Crystal, Space group, Functional, Result
triclinic C13H11Br2NO, P-1, ML-DFT-HSE06, predicted min. direct gap 3.55 eV
cubic Lu2O3(110) on top of trigonal CaMg2N2(0001), -, ML-r2SCAN+rVV10, interface dipole potential -0.53 eV